Estimates for ideal, clean interfaces

ML-predicted r²SCAN+rVV10 run on Pnma NiGe(101) deposited on R-3m RbDyO2(10-14) (remark: this method failed a lab check: work of separation) finished: ideal work of separation = 1.4 J/m²
ML-predicted r²SCAN+rVV10 run on P63/m Nb3Se4(11-20) on P-3m1 Co2AlSi2(0001) finished: ideal work of separation = 0.8 J/m²
ML-predicted r²SCAN+rVV10 run on Fm-3m InTe(110) deposited on Fm-3m VN(100) finished: ideal work of separation = 0.8 J/m²
ML-predicted r²SCAN+rVV10 run on Pm-3m YbHg(110) deposited on Fd-3m Ca2Nb2O7(110) (remark: this method failed a lab check: work of separation) finished: ideal work of separation = 1.4 J/m²
ML-predicted r²SCAN+rVV10 run on P-62m Pd2Ge(11-21) deposited on P2_1/c MoO2(10-1) finished: ideal work of separation = 1.2 J/m²
ML-predicted r²SCAN+rVV10 run on Fm-3m TiN(100) deposited on Cmce Ba2PdF6(100) (remark: this method failed a lab check: work of separation) finished: ideal work of separation = 1.5 J/m²
ML-predicted r²SCAN+rVV10 run on Im-3m V(110) deposited on Cmcm Pd3Te2(110) finished: ideal work of separation = 3.9 J/m²
ML-predicted r²SCAN+rVV10 run on P42/mnm RuO2(110) on Cmmm Nb5B6(010) finished: ideal work of separation = 5.3 J/m²
ML-predicted r²SCAN+rVV10 run on Fm-3m Ca(111) deposited on R-3c CaCO3(0001) (remark: this method failed a lab check: work of separation) finished: ideal work of separation = 0.9 J/m²
ML-predicted r²SCAN+rVV10 run on P4/mmm NbIr(101) on Fm-3m Al(111) finished: ideal work of separation = 4.3 J/m²
ML-predicted r²SCAN+rVV10 run on P4_2/n Zr3Ge(100) deposited on Pm-3m KNiF3(100) (remark: this method failed a lab check: work of separation) finished: ideal work of separation = 1.4 J/m²
ML-predicted r²SCAN+rVV10 run on P63/mcm Mn5Ge3(10-10) on R-3m MoB2(01-12) finished: ideal work of separation = 3 J/m²
ML-predicted r²SCAN+rVV10 run on Al(111) on SrMoO3(110) (remark: this method has passed no lab check, and failed one on pairs that react) finished: ideal work of separation = 1.7 J/m²
ML-predicted r²SCAN+rVV10 run on Pb(111) on Ni2Si(101) (remark: this method has passed no lab check, and failed one on pairs that react) finished: ideal work of separation = 1.8 J/m²
ML-predicted r²SCAN+rVV10 run on Cu(001) on Ti-terminated Ti2GaC(0001) (remark: this method has passed no lab check, and failed one on pairs that react) finished: ideal work of separation = 4.4 J/m²
ML-predicted r²SCAN+rVV10 run on Pm-3m TiIr3(110) on P63mc CdBr2(0001) (remark: this method failed a lab check: work of separation) finished: ideal work of separation = 0.6 J/m²
ML-predicted r²SCAN+rVV10 run on AgMg(110) on C54-type TiSi2(111) (remark: this method has passed no lab check, and failed one on pairs that react) finished: ideal work of separation = 1.6 J/m²
ML-predicted r²SCAN+rVV10 run on P63/mmc V2AlC(0001) on I4/mcm Ta2Si(211) finished: ideal work of separation = 5.2 J/m²
ML-predicted r²SCAN+rVV10 run on Fm-3m SrS(100) deposited on P4_2/mnm MnF2(100) finished: ideal work of separation = 0.7 J/m²
ML-predicted r²SCAN+rVV10 run on P6_3/mmc Ru(0001) deposited on I-42d CuInSe2(110) (remark: this method failed a lab check: work of separation) finished: ideal work of separation = 2.2 J/m²
ML-predicted r²SCAN+rVV10 run on Fm-3m Cu(110) deposited on Pna2_1 ZnCl2(010) (remark: this method failed a lab check: work of separation) finished: ideal work of separation = 1 J/m²
ML-predicted r²SCAN+rVV10 run on I-42d CuAlSe2(101) deposited on I-42d CuGaS2(101) finished: ideal work of separation = 1.7 J/m²
ML-predicted r²SCAN+rVV10 run on P6_3/mmc LiO(10-10) deposited on I4_1/amd CaCrO4(100) finished: ideal work of separation = 0.4 J/m²
ML-predicted r²SCAN+rVV10 run on Immm K2PtS2(001) deposited on P-43m Cu3TaSe4(100) finished: ideal work of separation = 0.8 J/m²